These calculated values have been blurred a little, so none is exact.

For substitutional S on Ge or Si sites at the Ge/Si(001) interface (1.69×10¹⁴ atoms/cm²), approximate DFT-HSE06 gives the transfer energy from bulk Si to bulk Ge as 0.01 eV.
Result for B in place of Al, Ga or In at the interface of In0.5Al0.5P on In0.5Ga0.5P(001) (1.55×10¹⁴ per cm²), approximate DFT-r2SCAN level, energy change on moving the impurity from the interior of In0.5Ga0.5P to the interior of In0.5Al0.5P: 0.20 eV.
The approximate DFT-r2SCAN data give the energy change on moving the impurity from the interior of InP to the interior of In0.5Al0.5As for Fe in place of Al or In at the interface of In0.5Al0.5As on InP(001) (1.43×10¹⁴ per cm²) as about 0.1 eV.
Within approximate DFT-HSE06, the energy change on moving the impurity from the interior of InP to the interior of In0.5Ga0.5As for Sc substituting for Ga or In at the In0.5Ga0.5As/InP(001) interface (1.43×10¹⁴ atoms/cm²) comes to about 0.2 eV.
For the transfer energy from bulk Si to bulk Ge for Tl in place of Ge or Si at the interface of Ge on Si(001) (1.69×10¹⁴ per cm²), the approximate DFT-HSE06 value is about -0.54 eV.
Estimated energy change on moving the impurity from the interior of In0.5Ga0.5P to the interior of In0.5Al0.5P for Ge in place of Al, Ga or In at the interface of In0.5Al0.5P on In0.5Ga0.5P(001) (1.55×10¹⁴ per cm²) (approximate DFT-HSE06): 0.01 eV.
The approximate DFT-HSE06 value of the energy change on moving the impurity from the interior of GaAs to the interior of Al0.25Ga0.75As for Fe in place of Al or Ga at the interface of Al0.25Ga0.75As on GaAs(001) (1.56×10¹⁴ per cm²) is about 0.0 eV.
Applied to substitutional Sb on Ge or Si sites at the Ge/Si(001) interface (1.69×10¹⁴ atoms/cm²), approximate DFT-r2SCAN gives the transfer energy from bulk Si to bulk Ge as 0.1 eV.
We consider interfacial As-site S in the Al0.5Ga0.5As/GaAs(001) heterostructure (1.56×10¹⁴ atoms/cm²), for which the approximate DFT-r2SCAN energy change on moving the impurity from the interior of GaAs to the interior of Al0.5Ga0.5As is -0.07 eV.
The short answer is that the approximate DFT-r2SCAN dopant energy in bulk Si relative to bulk Si0.75Ge0.25 for interstitial O at the Si/Si0.75Ge0.25(001) interface (1.66×10¹⁴ atoms/cm²) (remark: the alloy is an ordered stand-in; a nearly equal site gives another shift) is about 0.06 eV.
